Estimates from a network trained on simulations for known or invented materials:

When the neutral sulfur vacancy (V<sub>S</sub>) in Hf<sub>10</sub>Sc<sub>5</sub>SnGe<sub>2</sub>S<sub>12</sub> in #10 (S-rich limit) is calculated with ML-r2SCAN+rVV10, the formation energy is 4.4 eV.